Properties predicted by machine learning for real and hypothetical materials (not simulated directly):

With ML-r2SCAN meta-GGA, we obtain for Y3Ni2Ge2 (Immm) a predicted VBM–CBM gap of 0.0 eV.
With ML-r2SCAN+rVV10, we obtain for Ag2SiTe3 (C2/c) a predicted VBM–CBM gap of 0.4 eV.
With ML-r2SCAN meta-GGA, we obtain for LaY₅Hf₂PPd₈ (P6̄2m) a predicted VBM–CBM gap of 0.0 eV.
With ML-DFT (PBEsol), we obtain for Y₂MnGa₈ (P4/mmm) a predicted VBM–CBM gap of 0.0 eV.
Calculations on La₄Ir₂Sb (Cmcm) with ML-r2SCAN meta-GGA yield a predicted VBM–CBM gap of 0.0 eV.
With ML-r2SCAN meta-GGA, we obtain for MoAs₂O₆ (Aea2) a predicted VBM–CBM gap of 2.1 eV.
Calculations on HgSnAs₂ (Pmma) with ML-r2SCAN meta-GGA yield a predicted VBM–CBM gap of 0.0 eV.
Calculations on Sc₂CrIr₉ (P4/mmm) with ML-r2SCAN meta-GGA yield a predicted VBM–CBM gap of 0.0 eV.
With ML-r2SCAN meta-GGA, we obtain for NaCaAl₂Te₄ (Imma) a predicted VBM–CBM gap of 0.0 eV.
With ML-r2SCAN meta-GGA, we obtain for Y₉Al₃O₂ (P3̄m1) a predicted VBM–CBM gap of 0.0 eV.
Calculations on Sr8Zn7In32Ga (Cmcm) with ML-r2SCAN meta-GGA yield a predicted VBM–CBM gap of 0.0 eV.
Calculations on VHS₂ (R3m) with ML-r2SCAN+rVV10 yield a predicted VBM–CBM gap of 1.1 eV.